# Estimates from a network trained on simulations for materials that may not exist (not calculations)

Y48BeSn7Bi16 [P42/mmc]; ML-r²SCAN; predicted band-gap energy: 0.0 eV